Estimated by a model fitted to DFT

crystal; symmetry; system; theory; remark; result
HfO2 (hafnium(IV) oxide); Pca21, #29; calcium–potassium defect pair (Ca_{Hf}–K_{i}); estimated HSE06; -; E_bind (positive if bound) for (Ca_{Hf}–K_{i})⁺ formed from Ca_{Hf}⁰ + K_{i}⁺ 0.47 eV
β-gallium sesquioxide; -; lithium–cobalt defect pair (Li_{Ga}–Co_{i}); ML-predicted HSE06; -; E_bind (positive if bound) for (Li_{Ga}–Co_{i})⁰ formed from Li_{Ga}²⁻ + Co_{i}²⁺ 2.59 eV
4H-carborundum; P63mc, #186; chlorine–fluorine defect pair (Cl_{i}–F_{i}); ML-estimated HSE06; -; E_bind (positive if bound) for (Cl_{i}–F_{i})⁰ formed from Cl_{i}⁺ + F_{i}⁻ 1.23 eV
InP (indium monophosphide); -; chromium–chromium defect pair (Cr_{i}–Cr_{i}); estimated HSE06; -; E_bind (positive if bound) for neutral defects 0.42 eV
sapphire (aluminum(III) oxide); -; gallium–niobium defect pair (Ga_{O}–Nb_{Al}); estimated HSE06; -; E_bind (positive if bound) for (Ga_{O}–Nb_{Al})⁺ formed from Ga_{O}⁰ + Nb_{Al}⁺ 2.51 eV
HfZrO4 (hafnium zirconate); Pc, #7; tantalum–chromium defect pair (Ta_{Hf}–Cr_{i}), an ordered alloy; ML-predicted HSE06; shallow levels aren't counted; (4+/5+) charge transition level below the CBM 4.37 eV
wurtzite GaN; P63mc; Ge on Ga's site next to Y on Ga's site; ML-HSE06; -; E_bind (positive if bound) for neutral defects 0.06 eV
h-boron nitride; -; germanium–sodium defect pair (Ge_{B}–Na_{B}); surrogate HSE06; shallow levels aren't counted; (3-/-) charge transition level above the VBM 4.84 eV
zinc-blende GaAs; F-43m; Mo on Ga's site next to a vacancy of Ga; ML-HSE06; -; E_bind (positive if bound) for (Mo_{Ga}–V_{Ga})⁰ formed from Mo_{Ga}⁺ + V_{Ga}⁻ 1.03 eV
ZnSe (zinc monoselenide); -; silver–hydrogen defect pair (Ag_{Zn}–H_{i}); ML-HSE06; -; E_bind (positive if bound) for (Ag_{Zn}–H_{i})⁰ formed from Ag_{Zn}⁻ + H_{i}⁺ 0.91 eV
ZnO (zinc monoxide); -; strontium–carbon defect pair (Sr_{Zn}–C_{i}); ML-predicted HSE06; shallow levels aren't counted; (0/+) charge transition level above the VBM 1.84 eV
GaSb (gallium(III) antimonide); -; silver–zinc defect pair (Ag_{Ga}–Zn_{Ga}); ML-estimated HSE06; shallow levels aren't counted; (2-/-) charge transition level above the VBM 0.29 eV
AlN (aluminium nitride); -; phosphorus–chromium defect pair (P_{N}–Cr_{i}); surrogate HSE06; -; E_bind (positive if bound) for (P_{N}–Cr_{i})⁻ formed from P_{N}⁰ + Cr_{i}⁻ 0.57 eV
MgO; Fm-3m; Ca on Mg's site next to a vacancy of Mg; ML-HSE06; -; E_bind (positive if bound) for (Ca_{Mg}–V_{Mg})⁺ formed from Ca_{Mg}⁰ + V_{Mg}⁺ 0.68 eV
Si (elemental silicon); -; nitrogen–chromium defect pair (N_{Si}–Cr_{i}); ML-predicted HSE06; -; E_bind (positive if bound) for p-type limit, E_F = E_v 0.72 eV
cubic scandium sesquioxide; -; germanium–tungsten defect pair (Ge_{Sc}–W_{Sc}); ML-HSE06; -; E_bind (positive if bound) for neutral defects 2.04 eV
C; Fd-3m; Lu migration by the vacancy mechanism, diamond-cubic, on C's site, paired with a vacancy of C, charge -2; ML-r2SCAN; -; migration barrier 8.65 eV
bixbyite diindium trioxide; Ia-3, #206; nitrogen–phosphorus defect pair (N_{O}–P_{O}); ML-predicted HSE06; shallow levels aren't counted; (0/2+) charge transition level above the VBM 2.3 eV
monoclinic zirconium(IV) oxide; P21/c, #14; indium–yttrium defect pair (In_{Zr}–Y_{Zr}); ML-estimated HSE06; shallow levels aren't counted; (2-/0) charge transition level above the VBM 1.17 eV
CuAu-I ordered InGaAs2; -; silver–vacancy defect pair (Ag_{Ga}–V_{In}), an ordered alloy; surrogate HSE06; -; E_bind (positive if bound) for neutral defects 1.02 eV
rutile titanium(IV) oxide; -; tellurium–vacancy defect pair (Te_{O}–V_{O}); ML-predicted HSE06; -; E_bind (positive if bound) for (Te_{O}–V_{O})⁶⁺ formed from Te_{O}⁴⁺ + V_{O}²⁺ 0.47 eV
zinc-blende SiGe; F-43m; As on Si's site next to interstitial C, an ordered alloy; ML-HSE06; shallow levels aren't counted; (0/+) charge transition level below the CBM 0.59 eV
rutile tin(IV) oxide; P42/mnm, #136; sulfur–silicon defect pair (S_{O}–Si_{Sn}); ML-estimated HSE06; -; E_bind (positive if bound) for (S_{O}–Si_{Sn})⁶⁺ formed from S_{O}⁶⁺ + Si_{Sn}⁰ 1.81 eV
rutile germanium(IV) oxide; P42/mnm, #136; chromium–sodium defect pair (Cr_{i}–Na_{i}); surrogate HSE06; -; E_bind (positive if bound) for E_F = E_v + E_g/2 -0.41 eV
cubic Y2O3; Ia-3; As on O's site next to Mg on Y's site; ML-predicted HSE06; -; E_bind (positive if bound) for (As_{O}–Mg_{Y})²⁻ formed from As_{O}⁻ + Mg_{Y}⁻ 0.25 eV
β-trisilicon tetranitride; P63/m, #176; aluminum–sodium defect pair (Al_{Si}–Na_{i}); ML-HSE06; -; E_bind (positive if bound) for (Al_{Si}–Na_{i})⁺ formed from Al_{Si}⁰ + Na_{i}⁺ 0.17 eV
alpha-quartz SiO2; P3221; Al on Si's site next to interstitial H; estimated HSE06; shallow levels aren't counted; (2-/0) charge transition level above the VBM 6.41 eV
zinc-blende aluminum arsenide; F-43m, No. 216; vacancy-mediated Br diffusion on the As sublattice, singly negative; ML-r2SCAN; -; migration barrier 2.79 eV
cuprite red copper oxide; Pn-3m, #224; interstitial carbon (C_{i}) diffusion, q=-2; ML-estimated r2SCAN; -; migration barrier 1.17 eV
Ge (germanium); -; arsenic–selenium defect pair (As_{Ge}–Se_{Ge}); surrogate HSE06; shallow levels aren't counted; (+/2+) charge transition level above the VBM 0.24 eV